Estimated by a model fitted to DFT

compound & symmetry & system & theory & result \\
\hline
SiC & P63mc & Ba substituting C and migrating via a C vacancy, q = +2, 4H & ML-predicted HSE06 & rate-limiting migration barrier 5.21 eV \\
ZrO2 & - & Ni_i [0], tetragonal & ML-estimated HSE06 & migration barrier 1.37 eV \\
LiTaO3 & R3c & Sn interstitial in the +4 charge state, rhombohedral & ML-estimated r2SCAN & long-range migration barrier 2.98 eV \\
C & Fd-3m & -1 state of F_C with a neighbouring V_C, diamond-cubic & surrogate HSE06 & activation energy for migration 5.6 eV \\
BeO & P63mc & Zr hopping via vacancies, wurtzite, on Be's site, paired with a vacancy of Be, charge 0 & ML-r2SCAN & activation energy for migration 2.47 eV \\
ZrSiO4 & - & O-site Te with an adjacent O vacancy in charge state 0, zircon-type & surrogate r2SCAN & migration barrier 4.06 eV \\
Si3N4 & - & Se_N + V_N complex in the 0 charge state, β-phase & surrogate r2SCAN & migration barrier 5.14 eV \\
zinc-blende AlAs & - & N substituting As and migrating via a As vacancy carrying total charge 0 & ML-estimated r2SCAN & diffusion barrier 2.85 eV \\
bixbyite In2O3 & - & Zn_int in the 0 charge state & ML-predicted r2SCAN & hopping barrier for long-range diffusion 0.68 eV \\
Pt & Fm-3m & tantalum hopping via vacancies, fcc, on Pt's site, paired with a vacancy of Pt & surrogate r2SCAN & energy barrier for diffusion (excluding formation) 1.49 eV \\
zinc-blende ZnS & - & interstitially diffusing Ti, q = +1 & estimated r2SCAN & long-range migration barrier 1.1 eV \\
monoclinic HfO2 & - & Se_O + V_O complex, q = 0 & ML-predicted r2SCAN & migration energy 3.18 eV \\